Rough figures, taken from calculations and perturbed at random

monoclinic HfO2, single N interstitial adjacent to Ti at a site normally held by Hf; approximate HSE06 (remark: Ti_Hf–N_i(+5) may not be converged; Ti_Hf–N_i can rearrange into a lower defect; N_i can rearrange into a lower defect); equilibrium binding energy at the host's own trapped hole's level 1.28 eV
4H-SiC (P63mc), B on C's site next to vanadium (V, which isn't a vacancy) on Si's site; approximate hybrid DFT (HSE06); binding energy of the complex (B_{C}^- + vanadium_{Si}^+ → (B_{C}-vanadium_{Si})^0, > 0 is attractive) 0.75 eV
HfZrO4 (Pc), La on Zr's site next to Y on Hf's site, an ordered alloy; approximate HSE06; binding energy for La_Zr(0) + Y_Hf(0) → La_Zr–Y_Hf(0) 1.27 eV
α-Al2O3 (R-3c), La-on-Al substitution paired with La on the Al sublattice at nearest-neighbour distance; approximate HSE06; binding energy (positive if they attract) (La_Al(+1) + La_Al(+1) → La_Al–La_Al(+2)) 0.46 eV
tetragonal rutile SnO2, zinc substituting for tin paired with zinc replacing a tin atom; approximate HSE06 (remark: the host may rearrange around Zn_Sn–Zn_Sn(0)); binding energy of the neutral pair 1.4 eV
Si-I, interstitial Na as a nearest neighbour of one Zn atom in place of a host Si atom; approximate HSE06; binding energy of the 0 complex 0.55 eV
monoclinic ZrO2, single Nb atom replacing Zr as a nearest neighbour of the Ga_Zr substitutional defect; approximate HSE06; association energy for Ga_Zr(-1) + Nb_Zr(0) → Ga_Zr–Nb_Zr(-1) 0.1 eV
wurtzite AlN, nearest-neighbour pair of the C_N substitutional defect and a single Mg atom replacing Al; approximate HSE06; binding energy (attraction positive) for C_N(-1) + Mg_Al(-1) → C_N–Mg_Al(-2) -1.25 eV